Provenance: each value below was estimated by a machine-learned model emulating the named method, and none was calculated or measured. Some random noise has been added.

Result for H at a site normally held by Ge paired with Mo on a host lattice site at nearest-neighbour distance in germanium, surrogate HSE06 level, pair binding energy (neutral charge states, negative if unbound): 1.6 eV.
If you need the defect binding energy (pair and separate parts all uncharged, positive means bound) for the 1NN complex of Nb on the Si sublattice with the Sn_Si substitutional defect in Si, surrogate HSE06 gives about 1.0 eV.
The surrogate HSE06 result for the full dissociation energy (cost of separating the cluster into a vacancy and individual dopants, all neutral) of a complex of one vacancy and three C and one Sn on adjoining lattice sites in Si is about 1.8 eV.
For a single Ru interstitial in the first coordination shell of Ru substituting for Ge in SiGe (F-43m), we find the surrogate HSE06 pair dissociation energy (energy needed to split the neutral pair into isolated neutral defects) to be 1.6 eV.
The full dissociation energy (cost of separating the cluster into a vacancy and individual dopants, all neutral) for the vacancy-dopant cluster SeAs3V in germanium, according to surrogate HSE06, is about 6.6 eV.
Note on the nearest-neighbour configuration of Hf occupying one Si site and a single Ni atom replacing Si in SiGe, ordered as zinc blende (the real alloy is random) (remark: all defects neutral): pair binding energy with surrogate HSE06 is 0.95 eV.
Our surrogate HSE06 estimate of the neutral binding energy (referenced to the two isolated neutral defects, positive if pairing is favoured) for the H-on-Ge substitution and an extra C atom between lattice sites in adjacent positions in the Ge (Fd-3m) lattice is about 3.60 eV.
The surrogate HSE06 result for the pair binding energy (neutral charge states, negative if unbound) of a pair of adjacent defects in SiGe, ordered as zinc blende (the real alloy is random) comprising one C atom in an interstitial position and Na occupying one Si site is 2.53 eV.
This section concerns the S3V cluster in Ge (Fd-3m) after capturing one Cu atom in an interstitial position, whose interstitial binding energy (relative to the existing neutral cluster and a distant neutral interstitial, positive if bound) in surrogate HSE06 is 2.19 eV.
Checked the surrogate HSE06 binding energy (neutral pair relative to its separate neutral parts, positive if bound) for a single Be atom replacing Ge in the first coordination shell of Te on the Ge sublattice in Ge and got 2.2 eV.
Result for interstitial Ti paired with Bi on a host lattice site at nearest-neighbour distance in germanium, surrogate HSE06 level, pair dissociation energy (energy needed to split the neutral pair into isolated neutral defects): 0.3 eV.
Density functional theory with surrogate HSE06 puts the interstitial detachment energy (cost of moving the added interstitial far from the cluster, all species neutral) for one Sc atom in an interstitial position held at a single C4V defect in silicon at 6.1 eV.
Applied to the nearest-neighbour pair of one Br atom in place of a host Ge atom and a single C atom replacing Ge in SiGe, ordered as zinc blende (the real alloy is random), surrogate HSE06 gives the association energy (energy released on pairing, with all species neutral) as 0.66 eV.
The pairwise binding energy for the 1NN complex of an interstitial Au atom with Ni on the Si sublattice in SiGe, ordered as zinc blende (the real alloy is random) (remark: all defects neutral), according to surrogate HSE06, is 1.5 eV.
Next is one Na atom in an interstitial position attached to a dopant-vacancy complex of composition In3V in germanium, where surrogate HSE06 puts the sequential binding energy (energy with which the preformed neutral cluster holds one further neutral interstitial) at 1.18 eV.
The surrogate HSE06 prediction for the binding energy (drop in energy from two distant neutral defects to one neutral pair) of the nearest-neighbour pair of a single Cu interstitial and a substitutional Nb atom in Si is 1.07 eV.
